Estimates for ideal, clean interfaces

compound & theory & remark & work of separation [J/m²] \\
\hline
P21/m HfTe3(001) on Pm-3m BaSnO3(100) & ML-r2SCAN+rVV10 & this method failed a lab check: work of separation & 0.51 \\